Machine-learning estimates for real and hypothetical materials (not simulated directly).

We ran ML-r²SCAN on Ni<sub>15</sub>Hf (Pm-3m) and found that its ρ<sub>0</sub> × λ is 10.2 ×10⁻¹⁶ Ω m².
We ran ML-r²SCAN on Pt<sub>2</sub>MgHf<sub>2</sub>Y (P-3m1) and found that its ρ<sub>0</sub> × λ is 17.0 ×10⁻¹⁶ Ω m².
We ran ML-r²SCAN on CuMn<sub>3</sub>Th<sub>2</sub>Ge<sub>4</sub> (P-4m2) and found that its ρ<sub>0</sub> × λ is 45.2 ×10⁻¹⁶ Ω m².
We ran ML-r²SCAN on Ni<sub>3</sub>ZnYGeP<sub>2</sub> (C2/m) and found that its ρ<sub>0</sub> × λ is 15.6 ×10⁻¹⁶ Ω m².
We ran ML-r²SCAN on ScMgBa (Pnma) and found that its ρ<sub>0</sub> × λ is 39.5 ×10⁻¹⁶ Ω m².
When VMnB4 (Immm) is calculated with ML-r²SCAN, the ρ<sub>0</sub> × λ is 13.6 ×10⁻¹⁶ Ω m².
When Sc<sub>8</sub>As<sub>3</sub>Si<sub>4</sub>S (R-3m) is calculated with ML-r²SCAN, the ρ<sub>0</sub> × λ is 28.8 ×10⁻¹⁶ Ω m².
When IrSc<sub>16</sub>C<sub>8</sub> (P-3m1) is calculated with ML-r²SCAN, the ρ<sub>0</sub> × λ is 41.9 ×10⁻¹⁶ Ω m².
When LaAg2SnGe (I4mm) is calculated with ML-r²SCAN, the ρ<sub>0</sub> × λ is 23.9 ×10⁻¹⁶ Ω m².
When PdH (Fm-3m) is calculated with ML-r²SCAN, the ρ<sub>0</sub> × λ is 9.3 ×10⁻¹⁶ Ω m².
We ran ML-r²SCAN on Pd<sub>2</sub>Zn<sub>6</sub>Nb<sub>3</sub>Sc (Cmcm) and found that its ρ<sub>0</sub> × λ is 19.7 ×10⁻¹⁶ Ω m².
We ran ML-r²SCAN on PbGa<sub>4</sub>LiAs<sub>3</sub> (P-43m) and found that its ρ<sub>0</sub> × λ is 458 ×10⁻¹⁶ Ω m².
We ran ML-r²SCAN+rVV10 on Tl6BiSn2S3 (C2/m) and found that its ρ<sub>0</sub> × λ is 50.8 ×10⁻¹⁶ Ω m².
When Pd<sub>2</sub>Rh<sub>3</sub>Ag (P6/mmm) is calculated with ML-r²SCAN, the ρ<sub>0</sub> × λ is 7.5 ×10⁻¹⁶ Ω m².
When Cu<sub>2</sub>In<sub>8</sub>Cr (C2/m) is calculated with ML-r²SCAN, the ρ<sub>0</sub> × λ is 16.1 ×10⁻¹⁶ Ω m².
We ran ML-r²SCAN on Al<sub>8</sub>Ni<sub>4</sub>CuSi (I4/mmm) and found that its ρ<sub>0</sub> × λ is 12.4 ×10⁻¹⁶ Ω m².
We ran ML-r²SCAN on WN (P6<sub>3</sub>mc) and found that its ρ<sub>0</sub> × λ is 15.8 ×10⁻¹⁶ Ω m².
When Ru<sub>3</sub>Rh<sub>3</sub>MgP<sub>4</sub> (P-6m2) is calculated with ML-r²SCAN, the ρ<sub>0</sub> × λ is 20.3 ×10⁻¹⁶ Ω m².
When Zr2Ti2Ga4Si2C (P4/mmm) is calculated with ML-r²SCAN, the ρ<sub>0</sub> × λ is 22.6 ×10⁻¹⁶ Ω m².
We ran ML-r²SCAN on Y2Ir2Sb (Im-3m) and found that its ρ<sub>0</sub> × λ is 16.6 ×10⁻¹⁶ Ω m².
We ran ML-r²SCAN on Y<sub>3</sub>Sr<sub>4</sub>Ba<sub>2</sub> (C2/m) and found that its ρ<sub>0</sub> × λ is 59.7 ×10⁻¹⁶ Ω m².
When Fe2Pt5W (Pbam) is calculated with ML-r²SCAN, the ρ<sub>0</sub> × λ is 21.5 ×10⁻¹⁶ Ω m².
When TiCu2Zn3 (P63/mmc) is calculated with ML-r²SCAN, the ρ<sub>0</sub> × λ is 14.0 ×10⁻¹⁶ Ω m².
When PtAgCaBa (Amm2) is calculated with ML-r²SCAN, the ρ<sub>0</sub> × λ is 23.7 ×10⁻¹⁶ Ω m².
We ran ML-r²SCAN on MnGaWTa (F-43m) and found that its ρ<sub>0</sub> × λ is 27.0 ×10⁻¹⁶ Ω m².
We ran ML-r²SCAN on Sc<sub>16</sub>Te<sub>3</sub>Au<sub>3</sub>Se<sub>6</sub>S<sub>5</sub> (Pmmm) and found that its ρ<sub>0</sub> × λ is 29.8 ×10⁻¹⁶ Ω m².
We ran ML-r²SCAN on Ir<sub>14</sub>Ga<sub>6</sub>In<sub>3</sub>Cr<sub>6</sub>Zr (Pmmn) and found that its ρ<sub>0</sub> × λ is 31.0 ×10⁻¹⁶ Ω m².
We ran ML-r²SCAN+rVV10 on NbCa<sub>3</sub>As<sub>4</sub> (Pnma) and found that its ρ<sub>0</sub> × λ is 73 ×10⁻¹⁶ Ω m².
When Ti<sub>8</sub>Fe<sub>2</sub>SiSn<sub>2</sub>Ge (C2/m) is calculated with ML-r²SCAN, the ρ<sub>0</sub> × λ is 32.8 ×10⁻¹⁶ Ω m².
We ran ML-r²SCAN on MnCuS<sub>2</sub> (R-3m) and found that its ρ<sub>0</sub> × λ is 30.4 ×10⁻¹⁶ Ω m².
We ran ML-r²SCAN on Ca5Au (P4/mmm) and found that its ρ<sub>0</sub> × λ is 15.7 ×10⁻¹⁶ Ω m².
We ran ML-r²SCAN on AlTa<sub>6</sub>Si (Pm-3) and found that its ρ<sub>0</sub> × λ is 8.9 ×10⁻¹⁶ Ω m².